Formula  Symmetry  Theory  Remark  Result
Ca2AuZn2 intermetallic  P321  ML-r²SCAN  -  CIE L* 86.0
actinium yttrium platinum iodide Ac3Y9Pt2I20  P-1  ML-r2SCAN+rVV10  -  energy separation between the two highest valence bands 0.056 eV
film of NaH (100) (Fm-3m) on CaMg2As2 (0001) (P-3m1)  -  ML-r2SCAN+rVV10  -  interface dipole potential step ΔV -1.41 eV
Ba2VO4F  Pc  ML-r²SCAN  -  density 4.76 g/cm3
RbBa3YS2O12  P-3  ML-r²SCAN  -  electron mass parallel to the c-axis 1.67 m_e
Pd2Al2Mn3  C2/m  ML-r²SCAN  -  plasma frequency along the direction where it is highest 4.02 eV
CuZn(110) on GeO2(110) (rutile structure)  -  ML-r2SCAN+rVV10  this method failed a lab check  angle of contact 105 °
barium lithium silver sulfide BaLiAgS2  P3m1  ML-r²SCAN  -  magnetic moment per atom 0.000 Bohr magnetons per atom